Estimates, from a fitted model

# ML-estimated coefficient of linear thermal expansion [10⁻⁶/K]; ML-estimated melting point [K]; ML-estimated shear modulus [GPa]
Al13 Sb2 (R3̄m, #166): 17 858 29.7
Ga2 Ge1 Se6 Sr1: 11 1126 19.4
Ba1 O3 Pt1: 11 1713 32.8
N1 P1 Sr3: 12 1650 39.9
Ir₀.₇₄Re₀.₂₆: 5.6 2885 234
Co1 Dy1 N1: 9 1959 79
Fe1 K1 O8 W2: 10 1332 22.9
Al6PbTe10: 12 1137 13.8
Sr₀.₈₇₂₅Y₀.₀₁Mg₂.₆₁₇₅Sb₂: 16 1419 25.9
Co1 Fe1 Ni1 Re1: 10 1609 104
Zr₀.₈Sn₀.₂O₂: 6.9 2271 79
Fe1 Se4 Y2: 9 1664 23.9
CaBe2B2O6: 10 1486 61
Ce1 Pd3 Tb1: 14 1423 30.2